SrGd₃Zn₃Os₉O₂₂ (#2) by ML-HSE06 hybrid DFT -> estimated band gap 0.8 eV